ML estimates for real and hypothetical materials.

WSi/a-HfO2, interfacial oxygen 7 nm⁻²
functional: ML-r²SCAN
remark: a learned potential made the glass
unrelaxed work of separation: 2.6 J/m²

Pt3Mo/a-SiO2
functional: ML-r²SCAN
remark: a learned potential made the glass
unrelaxed work of separation: 0.6 J/m²

largely disordered PbZn/a-Al2O3
functional: ML-r²SCAN
remark: a learned potential made the glass
unrelaxed work of separation: 0.5 J/m²

Pb3Ag/a-SiO2
functional: ML-r²SCAN
remark: a learned potential made the glass
unrelaxed work of separation: 0.0 J/m²

LuTc/a-ZrO2
functional: ML-r²SCAN
remark: a learned potential made the glass
unrelaxed work of separation: 4.1 J/m²

MoAl/a-ZrO2
functional: ML-r²SCAN
remark: a learned potential made the glass
unrelaxed work of separation: 2.3 J/m²

Zr3La/a-Al2O3
functional: ML-r²SCAN
remark: a learned potential made the glass
unrelaxed work of separation: 2.9 J/m²

GaMn/a-Al2O3
functional: ML-r²SCAN
remark: a learned potential made the glass
unrelaxed work of separation: 0.6 J/m²

crystalline TiNbN2/a-HfSiO4
functional: ML-r²SCAN
remark: a learned potential made the glass
unrelaxed work of separation: 1.1 J/m²

largely disordered Pt3La/a-Al2O3
functional: ML-r²SCAN
remark: a learned potential made the glass
unrelaxed work of separation: 2.5 J/m²

WY/a-Al2O3
functional: ML-r²SCAN
remark: a learned potential made the glass
unrelaxed work of separation: 3.3 J/m²

largely disordered CaTi/a-Al2O3
functional: ML-r²SCAN
remark: a learned potential made the glass
unrelaxed work of separation: 3.9 J/m²

PbSn/a-Al2O3
functional: ML-r²SCAN
remark: a learned potential made the glass
unrelaxed work of separation: 0.3 J/m²

PdIn/a-Al2O3
functional: ML-r²SCAN
remark: a learned potential made the glass
unrelaxed work of separation: 0.6 J/m²

crystalline Os3WN4/a-Al2O3, interfacial oxygen 2 nm⁻²
functional: ML-r²SCAN
remark: a learned potential made the glass
unrelaxed work of separation: 1.9 J/m²

Mo3Nb/a-SiO2
functional: ML-r²SCAN
remark: a learned potential made the glass
unrelaxed work of separation: 1.9 J/m²